Estimated by a model fitted to DFT

crystal & symmetry & case & functional & remark & result \\
\hline
baddeleyite-type hafnium oxide & - & Fe substitutional on Hf neighboring the H interstitial & ML-predicted HSE06 & shallow levels aren't counted & transition level above valence band (-1/-3) 4.77 eV \\
θ-Al2O3 & C2/m & Mn on Al's site next to interstitial F & ML-HSE06 & shallow levels aren't counted & transition level above valence band (0/-1) 2.38 eV \\
monoclinic zirconia & P21/c, no. 14 & F substitutional on O neighboring an O interstitial & ML-estimated HSE06 & shallow levels aren't counted & transition level above valence band (+1/-1) 1.95 eV \\
wurtzite AlN & P63mc & Ca on Al's site next to Na on Al's site & ML-estimated HSE06 & shallow levels aren't counted & transition level above valence band (0/-1) 1.29 eV \\
β-Ga2O3 & C2/m & Cd on Ga's site next to Cl on O's site & estimated HSE06 & shallow levels aren't counted & transition level above valence band (+2/+1) 0.3 eV \\
c-silicon & - & Co interstitial neighboring the Cu interstitial & ML-predicted HSE06 & shallow levels aren't counted & transition level above valence band (+1/0) 0.74 eV \\
4H-SiC & P63mc & Nb on C's site next to Pd on C's site & estimated HSE06 & shallow levels aren't counted & transition level above valence band (+3/+2) 0.16 eV \\
tetragonal rutile tin dioxide & - & K substitutional on Sn neighboring a Ti substitutional on Sn & ML-predicted HSE06 & shallow levels aren't counted & transition level above valence band (-2/-3) 1.9 eV \\
HZO & Pc, no. 7 & Sc substitutional on Hf neighboring an Y substitutional on Zr, an ordered alloy & estimated HSE06 & shallow levels aren't counted & transition level above valence band (0/-2) 1.15 eV \\
2H-molybdenum disulfide & - & In substitutional on Mo neighboring a P substitutional on S & surrogate HSE06 & shallow levels aren't counted & transition level above valence band (-1/-2) 0.52 eV \\